Task: estimate the ML-r2SCAN+rVV10 with HSE06 band edges result for zircon-type ZrSiO4(110) contacted by rhombohedral Y2C(0001) (remark: this method failed a lab check).
Answer: barrier height Φ_Bn 1.13 eV